# Machine-learning estimates for known or invented materials (not simulated directly)

[ML-r2SCAN+rVV10 with HSE06 band edges] monoclinic Li3TaO4(010) on a wurtz-stannite Cu2HgSiSe4(010) substrate: valence band offset ΔE_v (positive if lower in Cu2HgSiSe4) = -2.19 eV
[ML-r2SCAN+rVV10 with HSE06 band edges] tetragonal SnO2(110) on a cubic InP(100) substrate: valence band offset ΔE_v (positive if lower in InP) = -2.39 eV
[ML-r2SCAN] Ti (P63/mmc), dilute Si solute: enthalpy of dissolution of the solute from its elemental form = -1.37 eV
[ML-r2SCAN+rVV10 with HSE06 band edges] Sb(0001) on MgSiN2(010) (β-NaFeO2 structure): electron injection barrier = 3.17 eV
[ML-r2SCAN] amorphous Al0.83B0.17Ox (remark: a learned potential made the glass): static k value = 7.7
[ML-r2SCAN+rVV10 with HSE06 band edges] CuPd(110)/AlF3(11−20) (rhombohedral trifluoride type) interface: electron injection barrier = 1.88 eV
[ML-r2SCAN] Mg3Ag5 (P-1, No. 2): electrical resistivity at 300 K = 4.31 μΩ·cm
[ML-RPBE] Zr4Sn2N3 (P-3m1, No. 164), (01-12) face: N adsorption energy (RPBE) = -0.41 eV
[ML-r2SCAN] Ag2In8As7Te3 (Cm, No. 8): shear modulus = 18.7 GPa
[ML-r2SCAN] ZrFe2 in contact with AlN(0001): interfacial energy γ = 2.65 J/m^2
[an ML model of a dielectric-dependent hybrid+SOC] β-AlGaO3/β-Al0.5In0.25Ga1.25O3 heterojunction, (001) orientation, at the in-plane lattice constant of β-AlIn0.25Ga0.75O3 (remark: this method failed a lab check): valence band offset ΔE_v (positive if lower in β-Al0.5In0.25Ga1.25O3) = -0.18 eV
[ML-r2SCAN] W6RuC7 (R3m): average linear thermal expansion coefficient at 300 K = 4.0 ×10⁻⁶ K⁻¹